compound & method & remark & electron Schottky barrier [eV] \\
\hline
O-terminated diamond(100)–VFe interface & ML-r2SCAN with HSE06 band edges & this method failed a lab check & 2.96 \\